Mg3Zn7In4 in P-62c by ML-r2SCAN -> predicted band gap 0.00 eV
PtCoO$_{2}$(11-20) on InGaP$_{2}$(100) [zincblende (110)], lattice match 2 by ML-r²SCAN+rVV10 (remark: this method failed a lab check) -> work of separation 1.74 J/m²
NaSb0.75Ta0.25O3–BiY0.75Al0.25O3 heterointerface (substrate: GdScO3(001)) by an ML model of a dielectric-dependent hybrid+SOC (remark: this method failed a lab check) -> hole barrier from the first layer into the second -1.61 eV
crystalline Mo$_{3}$TiN$_{4}$ in contact with a-HfSiO$_{4}$ by ML-r2SCAN (remark: a learned potential made the glass) -> unrelaxed work of separation 1.16 J/m²
Cs$_{2}$Hg$_{2}$ZnSiSe$_{6}$ in C2/c, Hg$_\text{Zn}$ by ML-HSE06 (remark: further charges may be stable) -> transition level above valence band (+1/0) 0.11 eV
Ca2CoZnC in P4/mmm, (210) surface by ML-r2SCAN -> surface energy 1.15 J/m²
Y$_{2}$Au$_{5}$Ga$_{3}$ in Cmc2$_{1}$, (310) face by ML-r2SCAN -> surface energy 1.07 J/m²
YSiS in P4/nmm, (001) surface by ML-RPBE -> adsorption energy of O by RPBE 0.63 eV